About these data: all values are estimated by a machine-learned model of the named method and are neither calculated nor measured. Some random noise has been added.

For a system consisting of Bi substituting for O immediately neighbouring F on the O sublattice in HfZrO4 (Pc), the estimated HSE06 neutral binding energy (referenced to the two isolated neutral defects, positive if pairing is favoured) is about 2.89 eV.
Density functional theory with estimated HSE06 puts the interstitial trapping energy (energy before capture minus energy after, neutral charge states throughout) for an extra Zn atom between lattice sites bound to the vacancy-centred Ge4V cluster in silicon at 5.0 eV.
What does estimated HSE06 give for the pair binding energy (neutral charge states, negative if unbound) of the B_i defect as a nearest neighbour of Li substituting for Zn in zinc-blende ZnTe? 2.3 eV.
Density functional theory with estimated r2SCAN puts the relaxed work of separation (impurity left on the energetically preferred surface) for the In(101)/VN(001) (rock salt structure) interface after the addition of 14.2 atoms of Si per square nanometre (remark: not checked against measurements) at 0.7 J/m².
With estimated HSE06, the binding energy (drop in energy from two distant neutral defects to one neutral pair) for one Mn atom in an interstitial position directly beside Mn substituting for W in WS2 (P63/mmc) is 1.8 eV.
Entry for GeO2 (P3121) with an interstitial Cl atom sitting right next to interstitial Ta: estimated HSE06 complex binding energy (sum of the two neutral formation energies minus that of the neutral pair) = about 4.2 eV.
Note that the estimated HSE06 defect binding energy (pair and separate parts all uncharged, positive means bound) for the nearest-neighbour configuration of one Al atom in place of a host W atom and interstitial Hf in bulk 2H-WS2 is 1.71 eV.
Estimated r2SCAN+rVV10 work of separation (relaxed, with the impurity staying on whichever surface gives the lower energy) for the Ni(111)/orthorhombic perovskite-type LaInO3(100) interface after the addition of 3.2e14 atoms/cm² of O (remark: this method failed a lab check: a work of adhesion's change between two substrates): 1.6 J/m².
For the work of separation after relaxation of TiN(001) bonded to HfC(001) (rock salt structure) with B at 0.50 monolayer coverage in between (remark: this method has passed no lab check, and failed one on pairs that react), estimated r2SCAN+rVV10 yields 2.0 J/m2.
As for the 1NN complex of Si on the O sublattice with S on the O sublattice in anatase TiO2, the pair dissociation energy (energy needed to split the neutral pair into isolated neutral defects) with estimated HSE06 comes out at about -0.1 eV.
Method: estimated HSE06; property: neutral-pair binding energy; structure: the nearest-neighbour configuration of a vacancy on the La sublattice and Br occupying one O site in hexagonal La2O3; value: 4.6 eV.
For the pairing energy (isolated neutral defects minus neutral pair, positive if bound) for the first-neighbour pair formed by the Ba-on-B substitution and a single W atom replacing B in cubic BN, the estimated HSE06 value is 1.1 eV.
